Predictions of a model fitted to DFT for known or invented materials

[ML-r2SCAN+rVV10] amorphous Ge83H17 at 1.936 g/cm³ (remark: a learned potential made the glass): formation energy = 0.28 eV/atom
[ML-r2SCAN meta-GGA] amorphous Nb60Mo24Pd16 (remark: a learned potential made the glass): formation energy = 0.11 eV/atom
[ML-r2SCAN+rVV10] amorphous niobium-boron-hydrogen (47 at.% Nb, 22 at.% B and 31 at.% H, 2.374 g/cm3) (remark: a learned potential made the glass): formation energy = -0.12 eV/atom
[ML-r2SCAN+rVV10] a-Zr17.8Ba12.7Si8.1Ti3.8O28.8N28.8 (remark: a learned potential made the glass): formation energy = -2.39 eV/atom